Estimates for ideal, clean interfaces

crystal, theory, remark, work of separation per unit area [J/m2]
VFeSb(110) on top of boron arsenide (110), ML-predicted r2SCAN+rVV10, -, 2.2
Ag₃Sn(100) on top of barium zinc oxysulfide (110), ML-predicted r2SCAN+rVV10, this method failed a lab check: work of separation, 0.92